Surrogate-model predictions

ML-predicted HSE predicts that the complex formed by beryllium substituting for gallium and lanthanum substituting for gallium in beta-Ga2O3 in C2/m (remark: shallow levels aren't counted) has a (+/0) CTL above the VBM of 1.01 eV. ML-predicted HSE predicts that the complex formed by bromine substituting for oxygen and sulfur substituting for oxygen in theta-Al2O3 (remark: shallow levels aren't counted) has a (+/−) CTL above the VBM of 6.03 eV. estimated HSE gives Ti on O's site next to a vacancy of Ti in rutile TiO2 in P42/mnm (remark: shallow levels aren't counted) a (4+/2+) CTL above the VBM of 1.1 eV. surrogate HSE predicts that the complex formed by substitutional tellurium and sodium at an interstitial site in c-Si (remark: shallow levels aren't counted) has a (3+/2+) CTL above the VBM of 0.23 eV.